Machine-learning estimates, not calculations

[ML-predicted HSE06] β-Si3N4, one C atom in place of a host Si atom paired with C at a site normally held by Si at nearest-neighbour distance (remark: shallow levels aren't counted): E(0/-1) − E_VBM = 3.65 eV
[ML-HSE06] monoclinic HfO2, Se on O's site next to interstitial H: binding energy evaluated at the host's own trapped hole's level = -1.6 eV
[ML-HSE06] quartz-type GeO2, one O atom in an interstitial position and one C atom in place of a host Ge atom side by side (remark: shallow levels aren't counted): location of ε(0/-2) above the valence band edge = 4.19 eV
[ML-HSE06] 3C-SiC, C-on-Si substitution paired with Ge substituting for Si at nearest-neighbour distance: complex binding energy with E_F at mid-gap = 0.02 eV
[estimated HSE06] monoclinic ZrO2, zinc at a zirconium site next to substitutional zinc on the zirconium sublattice (remark: shallow levels aren't counted): thermodynamic charge transition level (0/-1) from the valence band = 1.26 eV
[surrogate HSE06] sinoite (Si2N2O), W on Si's site next to interstitial Mn: binding energy (positive if they attract) (W_Si(+1) + Mn_i(+1) → W_Si–Mn_i(+2)) = 0.05 eV
[ML-predicted HSE06] zincite (ZnO), Re_Zn-Ni_i complex (remark: shallow levels aren't counted): +5/+4 thermodynamic level (from VBM) = 0.02 eV
[ML-predicted HSE06] alpha-quartz SiO2 [P3221], complex of a single P atom replacing O and the Zn_Si substitutional defect at nearest-neighbour separation (remark: shallow levels aren't counted): transition level above valence band (0/-1) = 3.56 eV
[estimated HSE06] bixbyite In2O3 [Ia-3], oxygen atom at an interstitial site beside calcium replacing an indium atom: defect-pair binding energy for Ca_In(0) + O_i(+2) → Ca_In–O_i(+2) = 1.25 eV
[ML-estimated HSE06] Si [Fd-3m], -1 state of F_Si with a neighbouring V_Si, diamond-cubic: migration barrier = 1.96 eV
[estimated HSE06] germanium, Ta on the Ge sublattice paired with a single H interstitial at nearest-neighbour distance: fixed-charge binding energy for Ta_Ge(+1) + H_i(-1) → Ta_Ge–H_i(0) = 1 eV
[ML-predicted r2SCAN] BAs, -1 state of Si atom at an interstitial site, zinc-blende: migration enthalpy = 1.33 eV
[ML-HSE06] cubic Sc2O3 [Ia-3], Mo on Sc's site next to Na on Sc's site: fixed-charge binding energy for Mo_Sc(-1) + Na_Sc(-2) → Mo_Sc–Na_Sc(-3) = -0.43 eV
[surrogate HSE06] rhombohedral LaAlO3, nearest-neighbor pair of oxygen in place of one aluminum atom and iron substituting for aluminum (remark: shallow levels aren't counted): transition level above valence band (+4/+3) = 0.17 eV
[ML-estimated HSE06] β-Ga2O3 [C2/m], La occupying one Ga site and one Sn atom in place of a host Ga atom on neighbouring sites: association energy for La_Ga(0) + Sn_Ga(+1) → La_Ga–Sn_Ga(+1) = -0.02 eV
[ML-estimated HSE06] rutile SnO2 [P42/mnm], substitutional Ag on the Sn site and the Ca_Sn substitutional defect on neighbouring sites: energy gain upon Ag_Sn(0) + Ca_Sn(-1) → Ag_Sn–Ca_Sn(-1) = 1.28 eV
[ML-estimated HSE06] C [Fd-3m], S_C-F_i pair: binding energy (positive if they attract) (between neutral defects) = 5.6 eV
[ML-predicted HSE06] wurtzite GaN [P63mc], single F interstitial with one Y atom in place of a host Ga atom as its nearest neighbour: binding energy associated with Y_Ga(0) + F_i(+1) → Y_Ga–F_i(+1) = 0.55 eV
[estimated r2SCAN] MgO, interstitially diffusing As, q = +1, rock-salt: hopping barrier for long-range diffusion = 1.16 eV
[surrogate DFT (r2SCAN)] MoS2 [P63/mmc], vanadium migration by the interstitial mechanism, bulk 2H, charge +3: migration barrier = 1.36 eV
[estimated HSE06] cubic BN, Cd_B-V_B pair (remark: shallow levels aren't counted): -3/-4 charge-state transition energy above the VBM = 4.62 eV
[ML-estimated HSE06] fluorite CaF2, empty Ca lattice site as a nearest neighbour of substitutional Y on the Ca site (remark: shallow levels aren't counted): transition level above valence band (0/-1) = 1.51 eV
[ML-estimated r2SCAN] bulk 2H-WS2, -2 state of Ge in interstitial configuration: energy barrier for diffusion (excluding formation) = 1.14 eV
[ML-predicted HSE06] corundum (Al2O3), nearest-neighbour configuration of S at a site normally held by O and the C-on-O substitution: defect-pair binding energy for C_O(+4) + S_O(+2) → C_O–S_O(+6) = 0.47 eV
[ML-HSE06] zinc-blende ZnS [F-43m], nearest-neighbor pair of Ti on the Zn site and Mg at a Zn site (remark: shallow levels aren't counted): thermodynamic charge transition level (+1/0) from the valence band = 2.1 eV
[ML-HSE06] wurtzite AlN, complex of the Fe-on-Al substitution and the N monovacancy at nearest-neighbour separation: E_B (neutral) = 2.61 eV
[estimated HSE06] zinc-blende GaAs, first-neighbour pair formed by the S-on-As substitution and substitutional Ba on the Ga site: binding energy associated with Ba_Ga(-1) + S_As(+1) → Ba_Ga–S_As(0) = 0.93 eV
[estimated HSE06] HfZrO4 [Pc], first-neighbour pair formed by one Ba atom in place of a host Zr atom and a vacant Hf site, an ordered alloy (remark: shallow levels aren't counted): (-1/-2) level measured from the valence band maximum = 1.79 eV
[estimated HSE06] zinc-blende GaSb [F-43m], one Cu atom in an interstitial position and P substituting for Sb on neighbouring sites: binding energy associated with P_Sb(0) + Cu_i(+1) + 2 e⁻ → P_Sb–Cu_i(-1) = 0.13 eV
[estimated HSE06] SiGe, ordered as zinc blende (the real alloy is random), Be_Ge substitution paired with Ga at a Si site: pair binding energy (Be_Ge(-2) + Ga_Si(-1) + h⁺ → Be_Ge–Ga_Si(-2)) = -0.42 eV
[ML-estimated HSE06] zinc-blende InP [F-43m], first-neighbour pair formed by Sr substituting for In and substitutional As on the In site: binding energy of the -1 complex = 0.37 eV
[estimated HSE06] cuprite Cu2O, Be on Cu's site next to Na on Cu's site: binding energy evaluated at mid-gap = 0.4 eV